formula & symmetry & theory & remark & estimated energy gap [eV] \\
\hline
CuPt & P312 & ML-DFT (r2SCAN) & - & 0.00 \\
BaPr2Cu2 & R3m & ML-DFT (r2SCAN) & 4f levels left out & 0.00 \\
Fe₇PBrO₁₂ & P2₁/c & ML-r2SCAN+U & - & 1.04 \\
Ba₂UPuO₆ & I4/m & ML-r2SCAN+U & - & 1.10 \\